Estimates, from a fitted model

Table. ML-estimated band gap [eV].
InH2C3S | 2.7
TiNa4S4 | 2.7
Sr2Ca0.92Ba0.08P2 [P21/c] | 1.9
BaNa3Cu3F11 | 3.5
Ga2FeTe3.35Se0.65 | 1.0
K2Cd3Pb2S8 | 1.9
Fe2GeSe4 | 0.58
CrCd6B2O12 | 2.5
RbSmCuS3 | 1.9
HgF1.88Cl0.12 | 3.9
La0.92In0.08N | 1.6
LaSbS3 [Pna21] | 1.7
Al0.38Sn0.62N | 1.9
Ni0.94Cu0.06O [R-3m] | 3.2
Sr0.92Ca0.08MgB2O5 | 6.7
Cs2I6Zr | 2.3
Cu0.637Ag0.013Ga0.615Ge0.375S2 | 2.3
NiB2Te4 | 0.63
Cs2V4NiH8O16 | 2.4
LiTa0.81Nb0.19O3 | 4.2
Ag2CdSnTe4 | 0.70
Y(LiSe)3 | 2.7
Ga1.6Cu1.1S1.9 | 1.8
La0.31Y0.69H3 | 2.3